Predictions of a model fitted to DFT for real and hypothetical materials

ML-r²SCAN run on Ba2Pd3In5 [Ibam, orthorhombic] finished: plasma frequency = 3.04 eV